Learned estimates of DFT results for real and hypothetical materials (not first-principles results):

We ran ML-r2SCAN with HSE06 band edges on interstitial Ge in Ca2GeS4 in Pnma (in the growth that favours it most) (remark: further charges may be stable) and found that its E_form at the VBM (q = 0) is 2.49 eV.